Estimates for ideal, clean interfaces

Calculations on TbHg(100) with a BaNb7O9(001) overlayer with surrogate r2SCAN+rVV10 yield an ideal work of separation of 2.2 J m⁻².
With surrogate r2SCAN+rVV10, we obtain for IrO2(110) with a Ta(100) overlayer an ideal work of separation of 5.5 J m⁻².
Calculations on Ir(110) with a FeSn(10-10) overlayer with surrogate r2SCAN+rVV10 yield an ideal work of separation of 3.64 J m⁻².
With surrogate r2SCAN+rVV10, we obtain for Mg(0001) on Si3N4(10−10) (α-silicon nitride structure) (remark: this method failed its lab check) an ideal work of separation of 2.25 J m⁻².